Within ML-r²SCAN, the (210) surface plane of Ti2TaZr [Fm-3m, cubic] is found to have a WF of 3.7 eV.